Estimated by a model fitted to DFT

ML-estimated r2SCAN+rVV10 gives a film of ScPd3(111) on Pt(100) an interfacial work of separation of 4.08 J m⁻².
ML-estimated r2SCAN+rVV10 gives a film of Ho(0001) on NbAs(001) an interfacial work of separation of 3.81 J m⁻².
ML-estimated r2SCAN+rVV10 predicts that a film of CaTi2O4(001) on LaSb(100) has an interfacial work of separation of 1.68 J m⁻².
ML-estimated r2SCAN+rVV10 predicts that Pbcn Mo2C(111) on Fm-3m Au(100) has an interfacial work of separation of 3.25 J m⁻².